Machine-learning estimates, not calculations

According to surrogate r2SCAN+rVV10, the cubic CoSi2 (111)/orthorhombic BaAu2P4 (001) interface (remark: this method failed a lab check: work of separation) has an ideal work of separation of 1.85 J/m2. According to surrogate r2SCAN+rVV10, Pm-3m ScAl3(110) on Pm-3m CoGa(111) has an ideal work of separation of 3.87 J/m2. According to surrogate r2SCAN+rVV10, the trigonal SrMg2Bi2 (10-11)/scheelite HfGeO4 (103) interface has an ideal work of separation of 1.84 J/m2. At the surrogate r2SCAN+rVV10 level, the face-centered cubic Al (111)/trigonal Rb2PtC2 (10-10) interface (remark: this method failed a lab check: work of separation) shows an ideal work of separation of 0.38 J/m2. According to surrogate r2SCAN+rVV10, the cubic VN (100)/half-Heusler NbFeSb (110) interface (remark: this method failed a lab check: work of separation) has an ideal work of separation of 2.12 J/m2. At the surrogate r2SCAN+rVV10 level, Pt(111) on KCl(110) (rock salt structure) (remark: this method failed a lab check: a work of adhesion's change between two substrates) shows an ideal work of separation of 0.62 J/m2. According to surrogate r2SCAN+rVV10, Sn(100) on W2C(101) (ζ-Fe2N structure) (remark: this method has passed no lab check, and failed one on pairs that react) has an ideal work of separation of 2.47 J/m2. At the surrogate r2SCAN+rVV10 level, Cmcm ScSi(010) on Pmmn RuB2(001) shows an ideal work of separation of 3.63 J/m2.